Estimates, from a fitted model

ML-estimated room-temperature thermal conductivity [W/(m K)]
CrRbTe2: 1.57
Zr0.4Ti0.6CoSb [F-43m]: 13.2
SrRu4As11.4Sm0.6: 2.81
Y2SbBr9: 0.57
YCoAs: 2.84
Re2Ge3: 8.8
AlFe3HSe5: 2.18
thallium(I) orthovanadate: 0.96
TaFe0.74Hg0.4Te3: 0.97
K3LaP2: 1.41
CaHfO2.4S0.6: 3.89
Y0.77Eu0.23Pd3S4: 2.92
Nd3Al5S12: 1.60
Sn0.9In0.1S: 0.74
Mo4H2SO10: 3.08
Ba3Zn6Si3P10: 1.77
SnTe2: 1.66
MnAlP: 8.8
Ca0.9Sr0.1F2 [Fm-3m]: 5.5
SrTi2W3O11: 2.69
AgFe2P2HO8: 1.73
YbMg2As2: 3.57
Cd0.9Mn0.1In2Se4: 1.95
InFe2SbO6: 5.4